Estimates, from a fitted model

Columns: ML-estimated band gap E_g [eV]; ML-estimated Debye temperature [K]
Na2H2ICl3O12: 5.5 276
K2ZnSi2S6: 3.8 257
Sr2GeS4: 3.1 255
I41/acd CaNi6SiO12: 1.1 555
copper molybdenum oxide (Cu3MoO6): 2.2 363
Zn0.7S0.85Ga0.15P0.3: 2.4 326
Bi5Ni6O4S7 (Imma, #74): 0.64 248
MgRe2O6: 0.41 501
Zn0.7S0.76Ga0.3P0.24: 2.8 353
Bi1.99Ge0.01Te2Se: 0.27 164
MoS1.88O0.12: 1.9 318
BaHf0.25Ti0.75N2: 1.7 352
In0.927Se0.1Te0.9: 0.54 167
Rb0.96K0.04BaAsS4: 2.9 184
cesium lithium selenide (Cs0.9Li0.1Se2): 1.6 126
SrBr1.9Cl0.1: 6.3 180
lutetium terbium vanadium oxide (Lu0.18Tb0.82VO4): 3.6 415
SnTe0.87S0.04Se0.06I0.03: 0.34 187
Sr0.6Ca1.4Ti2V2O11: 2.6 478
SeOsBr: 1.1 178
Tm2S2.97Se0.03 (P2_1/m, #11): 2.6 276
BaZnSiS4: 4.3 270
sodium niobium manganese antimonide (Na0.97Nb0.03MnSb): 0.74 219
Fddd Sr(GaSe2)2: 2.9 224
manganese oxide (MnO3): 1.1 296
zinc mercury selenide (Zn0.18Hg0.82Se): 0.43 160
Ba2SmTaSe6: 1.1 192
barium lanthanum niobium sulfide (Ba3LaNb3S12): 1.8 255
O0.8Cl0.2: 7.7 206
Mn0.7Zn0.3GeN2: 2.6 531
nickel cobalt niobium oxide (Ni1.4Co0.6Nb4O11): 2.3 506
Ga0.26In0.74As0.94Sb0.06: 0.50 257